{"compound": "Fe0.69Mn0.24B0.07 glass", "method": "ML-r²SCAN", "remark": "a learned potential made the glass; the modulus is about 15% above a fully relaxed glass's", "E-modulus [GPa]": 136}